# Properties predicted by machine learning for materials that may not exist

With ML-r²SCAN+U, we obtain for PtGaO4 (C2/m, no. 12) a Poisson ratio of 0.29. With ML-r²SCAN, we obtain for Al8Pd2Ca (Immm, no. 71) a Poisson ratio of 0.27. With ML-r²SCAN, we obtain for Hf2ScTa2Ti10Rh (Fmm2) a Poisson ratio of 0.33. With ML-r²SCAN, we obtain for Sc3ZnC (Imma, no. 74) a Poisson ratio of 0.22. Calculations on Sc12In6AgGe2Te9 (P4mm) with ML-r²SCAN yield a Poisson ratio of 0.27. With ML-r²SCAN, we obtain for ScZrAg (I4/mmm, no. 139) a Poisson ratio of 0.32. Calculations on CaSrPtO3 (C2/m, no. 12) with ML-r²SCAN yield a Poisson ratio of 0.29. Calculations on Y2SbLaS6 (R3, no. 146) with ML-r²SCAN yield a Poisson ratio of 0.35. With ML-r²SCAN, we obtain for YCr4Pt (C2/m, no. 12) a Poisson ratio of 0.25. Calculations on Rh2Ni2Ga2Si (C2/m, no. 12) with ML-r²SCAN yield a Poisson ratio of 0.35. Calculations on Sn8Co3 (R-3, no. 148) with ML-r²SCAN yield a Poisson ratio of 0.27. Calculations on Ir6PtGa (C2/m) with ML-r²SCAN yield a Poisson ratio of 0.30. Calculations on Mn2Zn5 (C2/c, no. 15) with ML-r²SCAN yield a Poisson ratio of 0.30. Calculations on Ca5Au6Sn6 (I4/mmm) with ML-r²SCAN yield a Poisson ratio of 0.33. Calculations on PdNi5 (C2/m, no. 12) with ML-r²SCAN yield a Poisson ratio of 0.31. Calculations on CaMgFe4 (Pmc21) with ML-r²SCAN yield a Poisson ratio of 0.28.